These calculated values have been blurred a little, so none is exact.

Using approximate r²SCAN (VASP, relaxed, k points: 6), we find that the segregation energy with respect to a bulk site for a-Zr₀.₅₀Si₀.₅₀/Si interface model 1 with Ga_Si in plane 4 (site 1, 4 Si in the first shell) is about 0.01 eV.
With exchange and correlation described by approximate r²SCAN, the max. E_TS over solute jumps for Zn-vacancy-assisted migration of Zn-site Li in ZnSe (charge state -3) (remark: The guest and the vacancy have formal charges of one sign, so they may repel, and be kept together only by the definition) is 0.3 eV.
The predicted work of separation W_sep for cobalt(0001)/tantalum pentoxide (111) (remark: this method failed a lab check: a work of adhesion's change between two substrates), using approximate r²SCAN+rVV10, is about 0.99 J m-2.
According to approximate r²SCAN with HSE06 band edges, the p-SBH for the cobalt disilicide/silicon(001) interface, with Ir segregation (remark: this method failed its lab check) equals about 0.36 eV.
Property: E_b for neutral defects (positive if bound); system: Au on Si's site next to P on Si's site in diamond cubic Si (Fd-3m); approximate HSE value: 1.1 eV.
With the approximate HSE functional, the (0/-1) charge transition level above the VBM for the Al-B pair (Al_Si–B_C) in 3C-SiC works out to about 1.46 eV.
The approximate r²SCAN functional places the grain-boundary segregation free energy ΔG_seg for lanthanum in gold at 750 K at -1.12 eV.
For monolayer HfS2 on VS2, we find the approximate r²SCAN+rVV10 work of separation without relaxation to be about 0.22 J m-2.
Next is H_i at the Si₀.₇₅Ge₀.₂₅/Si(001) heterointerface (impurity sheet density 1.69×10¹⁴ cm⁻²) (remark: the alloy is an ordered stand-in), where approximate r²SCAN puts the E(interstitial in Si interior) − E(main interface site) at about 0.01 eV.
Applied to As on N's site next to interstitial F in wurtzite GaN (P63mc) (remark: the host may rearrange around As_N–F_i(+1); As_N–F_i can rearrange into a lower defect; the host may rearrange around As_N–F_i(+3)), approximate HSE gives the (+3/+1) charge transition level above the VBM as 0.93 eV.
The predicted change in electron Schottky barrier height for an amorphous Ti₀.₅₀Si₀.₅₀ contact on Si (sample 1) with S in place of the Si atom at site 2 in the film (adjacent to 5 Ti and 3 Si), using approximate r²SCAN (Ansatz, on VASP's structure, cells: 2), is 0.15 eV.
System: Fe substituting for Al or Ga at the Al₀.₅Ga₀.₅As/GaAs(001) interface (impurity sheet density 1.56×10¹⁴ cm⁻²); functional: approximate r²SCAN; ΔE_seg (Al₀.₅Ga₀.₅As bulk → interface): -0.09 eV.
Modelling a Σ5(310) grain boundary in molybdenum with carbon atoms occupying interstices 1 and 2 in a 2-fold supercell with approximate LDA (Quantum ESPRESSO, on a learned potential's structure, mesh ang: 32), one finds that the GB segregation energy E_seg per defect is about -2.15 eV.
For reference, the approximate r²SCAN three-dimensional diffusion barrier (upper limit) for Zr-vacancy-assisted migration of Zr-site In in monoclinic ZrO₂ (P2₁/c, charge state -5) (remark: The guest and the vacancy have formal charges of one sign, so they may repel, and be kept together only by the definition) is about 3.74 eV.
With the approximate PBE0 functional, the (+1/-1) charge transition level above the VBM for the P-vacancy pair (P_Si–V_O) in hafnon (HfSiO₄) works out to about 5.6 eV.
